Estimates, from a fitted model

Columns: ML-estimated work function [eV]; ML-estimated elastic modulus [GPa]
In3Se4 is 4.76 41.1
Ir₀.₉Ni₀.₁ is 5.37 452
triclinic S10 Sb4 (No. 2) is 5.05 30.1
orthorhombic Ag1 Rb1 Se1 (No. 59) is 3.52 33.6
SrZnSi is 2.91 92
Cs2 Se1 is 2.35 15.3
Ag7 P2 Rh1 Se10 is 5.33 35.3
La1 N6 is 4.40 51
In1 O3 Yb1 is 4.30 180
Ca2P7Ni12 (P-6) is 4.21 185
BaPt6 is 4.34 191
PrSnTe is 4.23 80
Ge3 Li8 Mg2 is 2.97 76